Source of all values: a machine-learned model estimating the named method's output, not calculations or measurements. Some random noise has been added.

The neutral-state binding energy obtained with ML-estimated HSE06 for a complex of Ba substituting for Zr and substitutional Sb on the O site at nearest-neighbour separation in ZrO2 (P21/c) is 2.9 eV.
The ML-estimated HSE06 data give the neutral complex binding energy for orthorhombic Si2N2O containing a single Cl atom replacing O and interstitial Fe as nearest neighbours as 0.0 eV.
Density functional theory with ML-estimated HSE06 puts the binding energy (energy released when two neutral defects form a neutral pair) for the nearest-neighbour configuration of substitutional As on the S site and the Mo interstitial in bulk 2H-WS2 at 1.6 eV.
The pair binding energy (energy of the isolated neutral defects minus that of the neutral pair) for the nearest-neighbour pair of C substituting for O and Bi substituting for O in SnO2 (P42/mnm), according to ML-estimated HSE06, is about 1.9 eV.
